Estimates, from a fitted model

Columns: ML-estimated Debye temperature [kelvins]; ML-estimated formation enthalpy [eV/atom]; ML-estimated Young's modulus [GPa]; ML-estimated highest phonon frequency [cm-1]
Eu2Sn = 179, -0.77, 49, 123
KPIr = 215, -0.59, 61, 487
Ba2YZn0.09Cu2.91O6.85 = 399, -2.15, 160, 583
Sr2CuTe0.04W0.96O6 = 361, -2.51, 150, 856
Ta3Pt = 272, -0.39, 290, 234
ErCu4O = 295, -0.77, 130, 411
NaLi5MnP4O14 = 551, -2.62, 90, 1193
Ni4Sb4.56Sn7.44 = 250, -0.22, 100, 207
GdTlCu4 [F-43m, no. 216] = 263, -0.22, 120, 241
Cr1.07Cd0.93As [P-62m, no. 189] = 236, -0.17, 90, 264
SnBMo = 408, -0.23, 250, 617
SiGeTe3 = 164, -0.16, 32, 489
Tm2Se2O7 [Fd-3m, no. 227] = 337, -2.39, 100, 826
BaPPt3 = 182, -0.86, 120, 333
Ta0.13Mo0.87B2 = 754, -0.44, 480, 890
Zr8Mn = 237, -0.06, 90, 229
B2MgN = 906, -0.73, 240, 1359
MnSn = 295, -0.09, 110, 220
PtO3 = 344, -0.25, 140, 818
Eu14Sn3Au12 = 157, -0.83, 55, 119
Eu2Ge2Se4.92S0.08 = 198, -1.24, 50, 271
In2Au3 = 160, -0.20, 68, 164
HoCrGe3 = 276, -0.47, 140, 284
Hf5O2Al = 299, -1.64, 210, 499
Sn0.46Ge0.75Se2 = 181, -0.35, 34, 296
YGa4.85Al0.15Co [P4/mmm, no. 123] = 398, -0.46, 150, 285
Ta2V2.43Si1.57 = 388, -0.45, 270, 393
Zn2TeSe = 249, -0.72, 69, 214
Sb2PdPt = 199, -0.54, 100, 201
Tm0.96Gd0.04AgSn = 265, -0.58, 110, 178
RbZrAgTe3 = 145, -0.91, 35, 191
La3Rh = 139, -0.47, 33, 140